Predictions of a model fitted to DFT for possibly hypothetical materials (not simulated directly):

ML-r2SCAN+U shifted to the HSE06 gap run on MnCd₂Co₂HgF₁₂ (P1̄, no. 2) finished: Abbe number (ν_d) = 29
ML-r²SCAN run on ZrTiFe₂Ge₄ (P4mm, no. 99) finished: v_F,rms = 3.0 ×10⁵ m/s
ML-r²SCAN run on Ra₂Ce₂GaAsO₁₀ (P1̄, no. 2) finished: vibrational Helmholtz free energy at 50 K = 57 meV/atom
ML-r2SCAN+rVV10 with HSE06 band edges run on dibismuth triselenide (Bi₂Se₃) (C2/m, no. 12), point defect Hᵢ, in the growth that favours it most (remark: further charges may be stable) finished: energy of formation for net charge -1 with the electron chemical potential at the VBM = 2.5 eV
ML-r²SCAN run on Na₆MoO₆ (R3̄, no. 148), at 300 K finished: coherence contribution to lattice thermal conductivity in percent = 18
ML-r²SCAN run on Li2Ca3PuO6 (C2/m) finished: n-type DOS effective mass = 15 mₑ
ML-r2SCAN shifted to the HSE06 gap run on Cs₃Mn₂Cd₃PdF₁₅ (C2/c, no. 15) finished: n at 589 nm = 1.6
ML-r²SCAN run on Ho₃ErCu₄S₈ (Pnma, no. 62) finished: m_e*[001] = 1.2 mₑ
ML-r2SCAN+rVV10 run on iridium (111) bonded to beryllium oxide (101̄0) (wurtzite structure) (remark: this method failed a lab check) finished: min(W_sep, 2γ_metal) = 0.8 J m⁻²
ML-r2SCAN+rVV10 run on Cs6K3InSb4 (P63/mmc) finished: predicted direct gap E_g^dir = 1.0 eV
ML-r²SCAN run on CaIr₄In₆ (I4̄2m, no. 121) finished: DOS(E_F) = 0.66 per eV per atom
ML-r²SCAN run on Zr₂Sn₅ (Cmcm, no. 63) finished: volumetric mass density = 7.8 g/cc
ML-r²SCAN run on Mg₆U₂In₃Ga₂₄Cu₁₀ (P3m1, no. 156) finished: plasmonic FOM (−Re ε/Im ε) at 633 nm = 0.5
ML-r2SCAN+rVV10 run on Ba₈NiAg₂ (C2/m, no. 12) finished: degree of transport spin polarisation = 3 %
ML-r²SCAN run on Ba₄RuAu₃ (P4/mmm, no. 123) finished: R(450 nm) = 41 %
ML-r²SCAN run on Mg₅Y (P4/mmm, no. 123) finished: volumetric mass density = 2.4 g/cc